README: all listed values are machine-learned estimates of what the stated method would give and should not be cited as calculations or measurements. Some random noise has been added.

The ML-predicted r²SCAN result for the interface segregation energy (referenced to the dopant inside the semiconductor, negative if the best interface site attracts it) of cobalt at an interstitial site at the SiGe (001) face beneath a layer of HfSi (FeB type) (remark: an idealized interface) is -2.58 eV.
Estimated segregation energy (energy change on moving the dopant from inside the semiconductor to its most stable interface site) for substitutional tellurium at the interface of TaRh₃ (relaxed from COD 1537859) on Si (110) (remark: an idealized interface) (ML-predicted r²SCAN): -1.77 eV.
For a system consisting of the Ti_i defect at an interface site in the Hf/Ge (001) stack (remark: an idealized interface), the ML-predicted r²SCAN solute segregation energy (energy with the dopant at its preferred interface site less that with it in the semiconductor) is -3.3 eV.
With exchange and correlation described by ML-predicted r²SCAN, the segregation energy (minimum dopant energy over interface sites minus its energy within the semiconductor) for an extra zinc atom between lattice sites at the interface of Si (001) with an overlayer of ScB₂ (relaxed from COD 1510831) (remark: an idealized interface) is -1.6 eV.
ML-predicted r²SCAN | aluminum on the Si sublattice at an interface site in the Sb/Si (001) stack (remark: an idealized interface) | interface segregation energy (lowest-energy interface site minus semiconductor bulk site) | -1.04 eV
The ML-predicted r²SCAN number for the interfacial dopant segregation energy of one magnesium atom in place of a host Si atom at the Ir/Si (111) interface (remark: an idealized interface) is -2.6 eV.
